{"compound": "Mg4Te3S", "space_group": "C2/m", "method": "ML-r2SCAN+rVV10", "directionally averaged lattice thermal conductivity κ_l at room temperature for a monoisotopic composition (Peierls–Boltzmann equation, r2SCAN) [W m-1 K-1]": 1.96}